Estimates for ideal, clean interfaces

Compound & Theory & Remark & Work of separation (WoS) [J m⁻²] \\
\hline
cubic TiPtGe(110)/cubic BeSe(110) & ML-predicted r2SCAN+rVV10 & - & 1.1 \\
tetragonal Ca$_{2}$ZnN$_{2}$(001)/orthorhombic Bi$_{2}$TeO$_{5}$(100) & ML-predicted r2SCAN+rVV10 & - & 0.7 \\
orthorhombic Pd$_{7}$Se$_{4}$(010)/trigonal Ni$_{2}$In$_{3}$(01$\bar{1}$1) & ML-predicted r2SCAN+rVV10 & - & 2.2 \\
tetragonal HfO$_{2}$(001)/orthorhombic CsS(011) & ML-predicted r2SCAN+rVV10 & - & 0.4 \\
tetragonal BaNb$_{7}$O$_{9}$(001)/fcc Au(100) & ML-predicted r2SCAN+rVV10 & - & 1.5 \\
hexagonal SrAg$_{5}$(10$\bar{1}$0)/tetragonal BaHI(001) & ML-predicted r2SCAN+rVV10 & this method failed a lab check: work of separation & 0.4 \\
trigonal Ti$_{6}$O(0001)/bcc Mo(110) & ML-predicted r2SCAN+rVV10 & - & 5.5 \\
Pm-3m TbZn(100) on Pm-3m KMgF3(100) & ML-predicted r2SCAN+rVV10 & this method failed a lab check: work of separation & 0.9 \\